Task: estimate the ML-HSE06 result for non-crystalline Si23.7Sr14.5O61.8 (remark: a learned potential made the glass).
Answer: estimated gap with tail states 5.38 eV

Q: What does ML-HSE06 give for non-crystalline Y11.6Ga9.7Ta9.7Al5.1O63.9 (remark: a learned potential made the glass)?
A: The estimated gap with tail states is 5.00 eV.

Task: estimate the ML-HSE06 result for non-crystalline germanium-arsenic-selenium-sulfur (9 at.% Ge, 25 at.% As, 29 at.% Se and 37 at.% S) (remark: a learned potential made the glass).
Answer: estimated gap without tail states 2.59 eV

Q: What does ML-HSE06 give for non-crystalline gallium-germanium-silicon-selenium (12 at.% Ga, 32 at.% Ge, 9 at.% Si and 47 at.% Se) (remark: a learned potential made the glass)?
A: The estimated gap without tail states is 1.92 eV.

Q: What does ML-r²SCAN give for non-crystalline Al36.5Sr9.7O32.3N21.5 (remark: a learned potential made the glass)?
A: The estimated gap with tail states is 2.69 eV.

Q: What does ML-HSE06 give for non-crystalline Si17.3Y8.5Ta4.4Ti3.7O66 (remark: a learned potential made the glass)?
A: The estimated gap with tail states is 4.75 eV.

Q: What does ML-r²SCAN give for amorphous As89La11 oxide (remark: a learned potential made the glass)?
A: The estimated gap with tail states is 3.27 eV.

Q: What does ML-HSE06 give for non-crystalline germanium-silicon-sulfur (12 at.% Ge, 25 at.% Si and 63 at.% S) (remark: a learned potential made the glass)?
A: The estimated gap without tail states is 3.26 eV.

Q: What does ML-HSE06 give for amorphous As20Ge17Si17Se42Te4 (remark: a learned potential made the glass)?
A: The estimated gap without tail states is 2.03 eV.

Task: estimate the ML-r²SCAN result for non-crystalline Si18Y14.4Al7.6O41.3N18.6 (remark: a learned potential made the glass).
Answer: estimated gap with tail states 3.53 eV

Task: estimate the ML-r²SCAN result for amorphous Se81Al19 oxynitride with 40% N (remark: a learned potential made the glass).
Answer: estimated gap with tail states 2.22 eV

Q: What does ML-r²SCAN give for amorphous Y42Sb34Sc24 oxide (remark: a learned potential made the glass)?
A: The estimated gap with tail states is 3.49 eV.

Q: What does ML-HSE06 give for non-crystalline Si18.6Y17.1Sc2.3O53.3N8.7 (remark: a learned potential made the glass)?
A: The estimated gap with tail states is 4.77 eV.

Q: What does ML-HSE06 give for amorphous Si37Sb6Te37Se20 (remark: a learned potential made the glass)?
A: The estimated gap without tail states is 1.97 eV.

Task: estimate the ML-HSE06 result for amorphous Si53Sr42Ti5 oxynitride with 28% N (remark: a learned potential made the glass).
Answer: estimated gap with tail states 3.74 eV

Q: What does ML-HSE06 give for amorphous Si61Ta39 oxynitride with 9% N (remark: a learned potential made the glass)?
A: The estimated gap with tail states is 4.09 eV.

Task: estimate the ML-r²SCAN+D3 result for non-crystalline gallium-germanium-silicon-sulfur (19 at.% Ga, 26 at.% Ge, 7 at.% Si and 48 at.% S) (remark: a learned potential made the glass).
Answer: estimated gap without tail states 1.75 eV

Q: What does ML-HSE06 give for non-crystalline germanium-arsenic-antimony-selenium (11 at.% Ge, 61 at.% As, 6 at.% Sb and 22 at.% Se) (remark: a learned potential made the glass)?
A: The estimated gap without tail states is 1.69 eV.

Task: estimate the ML-r²SCAN+D3 result for non-crystalline gallium-antimony-selenium (9 at.% Ga, 17 at.% Sb and 74 at.% Se) (remark: a learned potential made the glass).
Answer: estimated gap without tail states 1.09 eV

Q: What does ML-r²SCAN give for non-crystalline Al10Ta9.7Si7.6Y7.3O65.4 (remark: a learned potential made the glass)?
A: The estimated gap with tail states is 4.03 eV.

Task: estimate the ML-HSE06 result for amorphous Ga16Sb6Te78 (remark: a learned potential made the glass).
Answer: estimated gap without tail states 1.22 eV

Task: estimate the ML-HSE06 result for non-crystalline Si23.7Al9.3Sr2.9O64.2 (remark: a learned potential made the glass).
Answer: estimated gap with tail states 5.72 eV

Task: estimate the ML-r²SCAN result for amorphous Si58La35Al7 oxynitride with 34% N (remark: a learned potential made the glass).
Answer: estimated gap with tail states 3.25 eV

Q: What does ML-r²SCAN+D3 give for non-crystalline germanium-antimony-selenium (21 at.% Ge, 14 at.% Sb and 65 at.% Se) (remark: a learned potential made the glass)?
A: The estimated gap without tail states is 1.73 eV.

Task: estimate the ML-HSE06 result for non-crystalline gallium-germanium-selenium (22 at.% Ga, 10 at.% Ge and 68 at.% Se) (remark: a learned potential made the glass).
Answer: estimated gap without tail states 2.12 eV

Q: What does ML-HSE06 give for non-crystalline Si25.3Sr7.6Ti1.8La1.4O63.9 (remark: a learned potential made the glass)?
A: The estimated gap with tail states is 4.88 eV.

Task: estimate the ML-r²SCAN result for non-crystalline Si19.9Ca12.5Ta4.4O63.2 (remark: a learned potential made the glass).
Answer: estimated gap with tail states 4.18 eV

Q: What does ML-HSE06 give for non-crystalline germanium-silicon-antimony-sulfur (49 at.% Ge, 26 at.% Si, 17 at.% Sb and 8 at.% S) (remark: a learned potential made the glass)?
A: The estimated gap without tail states is 1.53 eV.

Task: estimate the ML-r²SCAN+D3 result for non-crystalline germanium-arsenic-tellurium-sulfur (5 at.% Ge, 37 at.% As, 52 at.% Te and 6 at.% S) (remark: a learned potential made the glass).
Answer: estimated gap without tail states 1.07 eV

Q: What does ML-HSE06 give for non-crystalline Si23Al10.3Sc5O47.5N14.2 (remark: a learned potential made the glass)?
A: The estimated gap with tail states is 4.45 eV.

Task: estimate the ML-r²SCAN result for non-crystalline La23.8Ge11.5Sc5.7O42.5N16.5 (remark: a learned potential made the glass).
Answer: estimated gap with tail states 2.90 eV

Task: estimate the ML-r²SCAN result for amorphous La59Si29Y12 oxide (remark: a learned potential made the glass).
Answer: estimated gap with tail states 4.30 eV